Task: estimate the ML-r2SCAN result for Co2ZnMg2 (P-3m1).
Answer: reflectance (450 nm) 52 %

Task: estimate the ML-r2SCAN result for Mg8MnAl3Zn9 (I4/m).
Answer: reflectance (450 nm) 78 %

Q: What does ML-r2SCAN give for Lu7CoAg7RuRh16 (P4/mmm)?
A: The reflectance (450 nm) is 53 %.

Q: What does ML-r2SCAN give for Sr7Ca3In17Ag8Sn7 (Pmm2)?
A: The reflectance (450 nm) is 61 %.

Q: What does ML-r2SCAN give for CaV6CrGa3IrPt (P-43m)?
A: The reflectance (450 nm) is 54 %.

Task: estimate the ML-r2SCAN result for Ba4LaMg5Co3Cu5 (Pmmm).
Answer: reflectance (450 nm) 53 %

Task: estimate the ML-r2SCAN result for La5Na4Au (Immm).
Answer: reflectance (450 nm) 57 %

Task: estimate the ML-r2SCAN result for Sc12Si4Ni3Sn3S10 (C2/m).
Answer: reflectance (450 nm) 39 %